Task: estimate the ML-r2SCANh result for Ca28NpV7H2S18 [P-1].
Answer: predicted electronic band gap 0.99 eV

Q: What does ML-r2SCANh give for FrNaTe2PdPtO12 [C2]?
A: The predicted electronic band gap is 2.43 eV.